The (0 1 0) surface of RaVO2(AsO4) (P21/c) (from the bulk band edges) was studied in ML-r2SCAN, where its ionization energy equals 7.00 eV.

Within an ML model of a dielectric-dependent hybrid + spin-orbit coupling, the interface of Ba0.5Pb0.5Hf0.75Sn0.25O3 with LaScO3 on SrTiO3(001) (remark: this method failed a lab check) is found to have a valence-band edge of Ba0.5Pb0.5Hf0.75Sn0.25O3 above that of LaScO3 of 0.36 eV.

TiAsSbSe glass (atomic ratio Ti:As:Sb:Se = 35:10:10:45) was studied in ML-r²SCAN+rVV10 (remark: a learned potential made the glass), where its modulus of elasticity equals 49.6 GPa.

Within ML-r²SCAN+rVV10, Ba–Al–Y–O glass (22.7 at.% Ba, 11.6 at.% Al, 10.2 at.% Y and 55.5 at.% O) (remark: a learned potential made the glass) is found to have a modulus of elasticity of 59 GPa.

Within ML-r²SCAN+rVV10, Ba2AlTiTe5 (Cmc21) (remark: without LO-TO splitting) is found to have a highest-frequency Γ mode without LO–TO splitting of 365 cm⁻¹.

Within an ML model of the study of adsorption in HSE06 (starting from r²SCAN's structures), the Ge3SSe4(11-20) surface (R3m) is found to have an OH adsorption energy (HSE06) of 0.37 eV.

A hafnium atom occupying an yttrium lattice site in YPO4 (I41/amd) was studied in ML-HSE06 (remark: further charges may be stable), where its acceptor ionization energy (0/−1) equals 7.64 eV.

Within ML-r²SCAN+rVV10, Ta–In–O glass (21.1 at.% Ta, 10.4 at.% In and 68.5 at.% O) (remark: a learned potential made the glass) is found to have a mass density ρ_m of 7.56 g/cm^3.

Within ML-r²SCAN+rVV10, I-42d CuGaSe2(103) on Pnnm CaCl2(100) (remark: this method failed a lab check) is found to have an ideal work of separation (W_sep) of 0.57 J/m².

the CuSiSb2(0 0 1) surface (I-42d) was studied in an ML model of the study of adsorption in HSE06+D4 (starting from r²SCAN's structures), where its adsorption energy E_ads of NH2 calculated using HSE06 with the D4 dispersion correction equals -0.38 eV.

Ir2AuZn6Hf (R-3m) was studied in ML-HSE06, where its predicted bandgap energy equals 0.00 eV.

LaTl (Pm-3m) was studied in ML-r2SCAN, where its bulk modulus K equals 50.7 GPa.

LiBa7Bi3S3 (R3) was studied in ML-HSE06, where its predicted bandgap energy equals 1.41 eV.

the Cs2RbTlCu4Si4Se12(2 1 0) surface (P4cc) was studied in ML-r2SCAN, where its E_surf equals 0.21 J/m².

An arsenic monovacancy in ordered Hg0.25Zn0.75SiAs2 (P-4) was studied in ML-DD-RSH-CAM (remark: further charges may be stable), where its acceptor ionization energy (0/−1) equals 0.57 eV.

Within ML-HSE06, Mg19P2As10Te (Cc) is found to have a predicted bandgap energy of 2.01 eV.